Estimates from a network trained on simulations for real and hypothetical materials

We ran ML-r2SCAN with hybrid band edges on Al2O3 deposited on InGaP2 (remark: a learned potential made the glass; this method failed a lab check) and found that its electron injection barrier is 2.26 eV.